Approximate values: calculated results with some random noise added.

If you need the Schottky barrier height for holes for RuAl(100) on a hexagonal Si₃N₄(101̄0) substrate (remark: this method failed a lab check: a barrier's change between two metals on one substrate), approximate r2SCAN+rVV10 with HSE06 band edges gives about 2.9 eV.
For the InPSb (Sb fraction 0.125)/InGaAs (In fraction 0.5) heterojunction, pseudomorphic on GaAs₀.₅Sb₀.₅(001), the conduction band offset Ec(In₀.₅Ga₀.₅As) − Ec(InP₀.₈₇₅Sb₀.₁₂₅) at the approximate HSE06+SOC level of theory is about -0.17 eV.
According to approximate r²SCAN, the interfacial segregation energy relative to bulk Si₀.₅Ge₀.₅ for the Si₀.₅Ge₀.₅/Si(001) heterostructure with an interfacial Ge or Si atom replaced by Be (impurity sheet density 0.84×10¹⁴ cm⁻²) (remark: the alloy is an ordered stand-in) equals 0.10 eV.
Turning to diffusion of nitrogen-site sulfur via nitrogen vacancies in tantalum nitride (TaN) (#187, WC-type), the approximate r²SCAN upper bound on the 3D migration barrier amounts to 7.59 eV.
The approximate HSE06 result for the binding energy (positive = bound) for neutral defects of the C(B)–Mg(B) center in hexagonal boron nitride is about 3.36 eV.
For a system consisting of boron occupying the germanium site at the interface of GaAs grown on (110)-oriented germanium (impurity sheet density 1.46×10¹⁴ cm⁻²), the approximate r²SCAN energy to move the impurity from the main interface site to a lattice site in the fourth germanium atomic layer is -0.01 eV.
Q: What is the approximate r²SCAN metastable charge-state transition level (+/2+) referenced to the VBM for the B(Mg)–Ga(Mg) center in magnesium oxide (MgO)? A: about 4.9 eV.
Density functional theory with approximate r2SCAN with HSE06 band edges puts the Schottky barrier height for holes for a LaSi₂/AlN(0001̄) Schottky junction (remark: this method failed its lab check) at 2.7 eV.
The approximate PBE0 prediction for the charge-state transition level (−/0) referenced to the VBM of C on O's site next to interstitial Cu in alpha-quartz SiO2 (P3221) is 5.56 eV.
Turning to Al- or Ga-site Sc at the AlAs-on-GaAs(001) interface (impurity sheet density 1.56×10¹⁴ cm⁻²), the approximate HSE06 change in band lineup (AlAs minus GaAs) amounts to about 0.03 eV.
